{"compound": "Mg(0001) on TiC(110) (rock salt structure)", "method": "ML-r2SCAN+rVV10", "remark": "this method failed a lab check", "W_sep [J m⁻²]": 2.99}
{"compound": "AgBiGe2Se6", "space_group": "C2/c, monoclinic", "method": "ML-r2SCAN", "isotope-pure κph at T = 300 K, averaged over directions (BTE, r2SCAN) [W/m·K]": 0.44}
{"compound": "Na2LiCuBr6", "space_group": "P2_1/c, monoclinic", "method": "ML-r2SCAN", "effective mass of a hole (m*h) [m_0]": 2.98}
{"compound": "C4H4CdN6S4", "space_group": "C2/c", "method": "ML-r2SCAN+rVV10", "electron band mass [m_0]": 4.4}
{"compound": "SrCr2Sb2(PO4)6", "space_group": "R-3, rhombohedral", "system": "(0001) surface plane, from the bulk band edges", "method": "ML-r2SCAN+U", "ionisation energy [eV]": 7.20}
{"compound": "1L WSe2/amorphous Mg0.6Ti0.4O1.4 interface", "method": "ML-r2SCAN with hybrid band edges", "remark": "a learned potential made the glass; this method failed a lab check", "electron injection barrier [eV]": 1.50}
{"compound": "Ba2Sc3Ta3PoO16", "space_group": "P4_2/n, tetragonal", "method": "ML-evGW0", "estimated E_gap [eV]": 4.47}
{"compound": "NpNiRu", "space_group": "Imma, orthorhombic", "method": "ML-r2SCAN", "K0 [GPa]": 156}
{"compound": "Pm-3m SrTiO3(100) on R-3m Sb2Te2Se(0001)", "method": "ML-r2SCAN+rVV10 with HSE06 band edges", "VBO (SrTiO3 relative to Sb2Te2Se) [eV]": -1.81}
{"compound": "Ag3Si", "space_group": "Pmmn", "system": "(001) surface", "method": "ML-r2SCAN", "r²SCAN adsorption energy of H2O [eV]": -0.32}
{"compound": "Ni(111)/NaTaO3(001) interface", "method": "ML-r2SCAN+rVV10 with HSE06 band edges", "Schottky barrier to the conduction band [eV]": 0.38}
{"compound": "a-AlLuSiOx (Al:Lu:Si = 86:10:4)", "method": "ML-r2SCAN with HSE06's shift", "remark": "a learned potential made the glass; this method failed a lab check", "estimated Tauc gap energy ET [eV]": 5.70}